Neural-network predictions:

We ran ML-r2SCAN+rVV10 on amorphous B37Sn27W27Zr9 oxide (remark: a learned potential made the glass) and found that its Young's modulus is 54 GPa.
We ran ML-r²SCAN on amorphous Hf51Ti36Co13 oxide (remark: a learned potential made the glass) and found that its ε(0) is 21.7.
We ran ML-r2SCAN+rVV10 with HSE06 band edges on an Al(001)/BiOCl(001) stack and found that its n-type barrier height is 0.01 eV.
We ran an ML model of the study of a defect (r2SCAN, against HSE06's band edges, with one trapped carrier's self-interaction removed) on Cr on Sn's site in Bi12SnO20 [I23] (remark: further charges may be stable) and found that its ΔH_f of the defect at E_F = E_VBM + E_g/2 in its most favorable growth limit is -1.03 eV.